* (ZrO2)0.674(SiO2)0.29(Y2O3)0.036 glass: ML-r²SCAN+rVV10 (remark: a learned potential made the glass) modulus of elasticity in tension 114 GPa
* Zr71Pt18Cu6W5 glass (at.%): ML-r²SCAN (remark: a learned potential made the glass; the modulus is about 15% above a fully relaxed glass's) modulus of elasticity in tension 79 GPa
* (PbO)0.58(SiO2)0.3(SnO2)0.12 glass: ML-r²SCAN+rVV10 (remark: a learned potential made the glass) modulus of elasticity in tension 41.5 GPa
* amorphous Si54N46 oxynitride with 20% N: ML-r²SCAN+rVV10 (remark: a learned potential made the glass) modulus of elasticity in tension 91 GPa
* glassy Nb-Sr-Si-O-N (cation ratio Nb:Sr:Si = 78:12:10, N/(N+O) = 0.17): ML-r²SCAN+rVV10 (remark: a learned potential made the glass) modulus of elasticity in tension 85 GPa
* amorphous Zn55Ge26Ga10Mg9 oxide: ML-r²SCAN+rVV10 (remark: a learned potential made the glass) modulus of elasticity in tension 89 GPa
* (HfO2)0.524(Al2O3)0.19(SiO2)0.286 glass: ML-r²SCAN+rVV10 (remark: a learned potential made the glass) modulus of elasticity in tension 125 GPa
* TiO2–HfO2 glass (68 mol% TiO2, 32 mol% HfO2): ML-r²SCAN+rVV10 (remark: a learned potential made the glass) modulus of elasticity in tension 132 GPa